an ML model of a dielectric-dependent hybrid + SOC gives the BaTi0.75Sn0.25O3–NaNbO3 heterointerface on NaNbO3(001) (remark: this method failed a lab check) a ΔE_c (second layer relative to the first layer) of -0.2 eV.
ML-r2SCAN predicts that the (120) surface plane of CaMgAl2Ge2N6 (P1, triclinic) has a surface energy γ of 1.8 J/m^2.
ML-r2SCAN predicts that Cu2Ge (P6_3/mmc, hexagonal) has a mean linear CTE at 300 K of 22 ×10⁻⁶ K⁻¹.
ML-r2SCAN predicts that the (001) surface plane of Ca3Al15Co3Ag9Sn2 (Pmmn, orthorhombic) has an electron work function of 3.7 eV.
ML-r2SCAN with HSE06's shift predicts that Hf–Ge–O glass (26.7 at.% Hf, 6.7 at.% Ge and 66.7 at.% O) (remark: a learned potential made the glass; this method failed a lab check) has a predicted optical gap E_opt from Tauc extrapolation of 5.3 eV.
ML-PBE0 predicts that rhodium replacing magnesium (Rh_Mg) in MgO (Fm-3m, cubic) (remark: further charges may be stable) has a charge-state transition level (0/-) referenced to the VBM of 6.2 eV.
ML-r2SCAN+rVV10 predicts that the (111) surface of Er2CuAl (Fm-3m) has a surface energy γ of 1.5 J/m^2.
ML-r2SCAN predicts that the (101) surface plane of PrAgF4 (P4/mmm, tetragonal) (remark: 4f levels left out) has a valence band maximum below the vacuum level of 6.3 eV.
ML-DD-RSH-CAM predicts that hydrogen at an interstitial site (H_i) in tetragonal Zn2TiO4 (remark: further charges may be stable) has a charge-state transition level (+/0) referenced to the VBM of 4.4 eV.
ML-r2SCAN+rVV10 gives the (211) surface of Rb2HgAsI6 (Fm-3m) a surface energy γ of 0.2 J/m^2.
ML-r2SCAN predicts that SrSi on a CdZnTe2 (110) substrate has an interfacial energy of -1.0 J/m^2.
ML-r2SCAN+rVV10 predicts that Cd (0001) bonded to Hf-terminated aluminium diboride-structured HfB2 (0001) (remark: this method failed a lab check) has a work of separation W_sep of 2.8 J/m^2.